Machine-learning estimates, not calculations

Formula, Functional, Remark, Interfacial work of separation [J m-2]
YGe3(010)/Ca3WO6(10-1) interface, estimated r2SCAN+rVV10, this method failed a lab check: work of separation, 1.7
Fm-3m K2SiF6(111) on Ibam SiSe2(100), estimated r2SCAN+rVV10, -, 0.1
Fm-3m Al(111) on P-3m1 PdTe2(0001), estimated r2SCAN+rVV10, -, 1
fluorite-structured SrF2(110) with an Y(0001) overlayer, estimated r2SCAN+rVV10, this method failed a lab check: a work of adhesion's change between two substrates, 0.8
Ti2C(111)/ThN(111) interface, estimated r2SCAN+rVV10, -, 3.9
P63mc AlN(0001)A on P-3m1 MgI2(0001), estimated r2SCAN+rVV10, -, 0.3
Pnnm CuSe2(101) on P42/mnm TiO2(110), estimated r2SCAN+rVV10, this method failed a lab check: work of separation, 0.3
ZrGe(001)/ScTe(10-10) interface, estimated r2SCAN+rVV10, -, 0.9
V3Ge(111)/AuSn(0001) interface, estimated r2SCAN+rVV10, -, 3.2
P6/mmm TaB2(10-11) on C2/m TiO(201), estimated r2SCAN+rVV10, -, 2.5
Fm-3m Ni(110) on P63/mmc SrCuAs(10-12), estimated r2SCAN+rVV10, this method failed a lab check: work of separation, 2.3
Ba2PbO4(112)/LiI(111) interface, estimated r2SCAN+rVV10, -, 0.9
InN(10-10)/CsPbCl3(100) interface, estimated r2SCAN+rVV10, -, 1.1
Cu6Sn5(100)/K2SnCl6(110) interface, estimated r2SCAN+rVV10, this method failed a lab check: work of separation, 0.3
NbTe2(20-1)/Ho(10-11) interface, estimated r2SCAN+rVV10, -, 1.9
P2/c ZnWO4(010) on Pnma PbCl2(001), estimated r2SCAN+rVV10, -, 0.4
hexagonal NbN(10-10)/TaAs(101) interface, estimated r2SCAN+rVV10, -, 2.1
NiB(010)/OsSb2(101) interface, estimated r2SCAN+rVV10, this method failed a lab check: work of separation, 2.3
orthorhombic perovskite-structured LaInO3(100) with a Zr(0001) overlayer, estimated r2SCAN+rVV10, this method failed a lab check: a work of adhesion's change between two substrates, 3.5
CuZn(110) on ZrN(110) (rock salt structure), estimated r2SCAN+rVV10, "this method has passed no lab check, and failed one on pairs that react", 2.6
TaMoN(001)/Cu2CdGeTe4(001) interface, estimated r2SCAN+rVV10, this method failed a lab check: work of separation, 1.1
Ti3InN(111)/InN(0001)A interface, estimated r2SCAN+rVV10, this method failed a lab check: work of separation, 3.8
Ir2Si(100)/CoSi2(110) interface, estimated r2SCAN+rVV10, -, 4.4
NiSi2(110)/hexagonal Co(0001) interface, estimated r2SCAN+rVV10, -, 3.8
Nb2AlC(0001)/BaZnOS(010) interface, estimated r2SCAN+rVV10, this method failed a lab check: work of separation, 1.8
V3Ge(110)/ZnSnAs2(110) interface, estimated r2SCAN+rVV10, this method failed a lab check: work of separation, 3.6
Pm-3m YMg(110) on Fm-3m ScSe(100), estimated r2SCAN+rVV10, -, 1.3
HfB2(10-11)/V3B4(001) interface, estimated r2SCAN+rVV10, -, 4.6
hexagonal MoS2(0001)/Ba2MgWO6(111) interface, estimated r2SCAN+rVV10, -, 0.5
CaF2(111)/BiTaO4(110) interface, estimated r2SCAN+rVV10, -, 0.7
Pnma NiSi(111) on Cmcm NiB(010), estimated r2SCAN+rVV10, -, 3.3
LaS(100)/ZrSi2(001) interface, estimated r2SCAN+rVV10, -, 1.4